Neither calculated nor measured, every value below is a machine-learned model's estimate of what the named method would find. Some random noise has been added.

[ML-estimated HSE] The binding energy (positive if they attract) (between neutral defects) for a complex of interstitial Ta and a Ti substitutional on N (Ta_i–Ti_N) in sinoite (disilicon dinitride oxide) is about 4.2 eV.
Our ML-estimated HSE estimate of the total binding energy (fully separated minus clustered, neutral charge states throughout) for the CBe3V complex in silicon is about 4.75 eV.
Checked the ML-estimated r2SCAN+rVV10 work of adhesion (energy per area to part the interface into relaxed surfaces, leaving the impurity where the energy is lower) for the Au(111)/YOF(0001) (rhombohedral oxyfluoride type) stack with F at 3/4 monolayer coverage between the layers (remark: this method failed a lab check: a work of adhesion's change between two substrates) and got 1.1 J/m².
For the Sb<sub>Si</sub>–Au<sub>i</sub> pair in zinc-blende SiGe (an ordered alloy), the ML-estimated HSE complex binding energy for neutral defects (energy released on pairing) is 1.09 eV.
With exchange and correlation described by ML-estimated HSE, the binding energy of the complex (positive if bound) for neutral defects for the sulfur–boron complex (S_O–B_i) in monoclinic zirconia (P2_1/c) is 0.3 eV.
Next is an interface between HfGe and Ge(110) containing the Pd_i defect (remark: an idealized interface), where ML-estimated r²SCAN puts the interface segregation energy at about -1.72 eV.
When LaAlO₃(112̄0) (rhombohedral perovskite type) covered first with F at 0.17 monolayer coverage and then with TiN(001) (remark: not checked against measurements) is treated with ML-estimated r²SCAN, the work of separation (relaxed separated slabs minus the joined interface, per unit area, with the impurity on its preferred side) is 1.6 J/m².
The ML-estimated HSE number for the E_b (energy cost of separating the pair) for neutral defects of a cadmium–antimony defect pair (Cd_Ga–Sb_As) in CuAu-type InGaAs₂ (ordered arrangement of the alloy atoms) is 0.7 eV.
